Machine-learning estimates, not calculations

Fe on Ga's site next to Mn on Ga's site in wurtzite GaN in P63mc was studied in ML-HSE06, where its binding energy (positive if they attract) (between neutral defects) equals 0.22 eV.
An extra, interstitial Cl atom beside Zn substituting for Si in 4H-SiC was studied in ML-HSE06, where its neutral complex dissociation energy equals 4.1 eV.
The Be_Si-O_i complex in β-Si3N4 was studied in ML-predicted HSE06, where its complex binding energy, Be_Si(0) + O_i(0) → Be_Si–O_i(0) equals 1.7 eV.
In on Al's site next to interstitial H in wurtzite AlN was studied in surrogate HSE06, where its binding energy (positive if they attract) (In_Al(0) + H_i(+1) → In_Al–H_i(+1)) equals 0.16 eV.
Within surrogate HSE06, As on O's site next to Hf on Mg's site in rock-salt MgO is found to have a binding energy (positive if they attract) (between neutral defects) of 3.84 eV.
A nearest-neighbor pair of Si at a Ti site and a C atom occupying an O site in tetragonal SrTiO3 in I4/mcm was studied in ML-estimated HSE06, where its complex binding energy for total charge +6 equals 0.95 eV.
Within estimated HSE06, interstitial C as a nearest neighbour of Ge at a site normally held by Ga in β-Ga2O3 in C2/m is found to have a fixed-charge binding energy for Ge_Ga(+1) + C_i(0) → Ge_Ga–C_i(+1) of 0.16 eV.
Within ML-HSE06, Na replacing an In atom paired with substitutional Se on the O sublattice in bixbyite In2O3 is found to have a binding energy of the complex formed via Na_In(-2) + Se_O(0) → Na_In–Se_O(-2) of 0.53 eV.
A complex of C replacing a Hf atom and Mo substituting for Hf in monoclinic HfO2 in P21/c was studied in surrogate HSE06, where its binding energy with pair and constituents neutral equals 0.46 eV.
Within ML-HSE06, Mg on Zn's site next to interstitial F in wurtzite ZnO is found to have a binding energy with pair and constituents neutral of 0.31 eV.
The W-on-Ge substitution immediately neighbouring substitutional Si on the Ge site in germanium was studied in ML-HSE06, where its binding energy for Si_Ge(0) + W_Ge(+1) → Si_Ge–W_Ge(+1) equals -0.09 eV.
Within ML-predicted HSE06, a F_C substitution paired with a magnesium atom occupying a carbon site in diamond is found to have a binding energy (positive if they attract) (F_C(-1) + Mg_C(-2) → F_C–Mg_C(-3)) of 3.78 eV.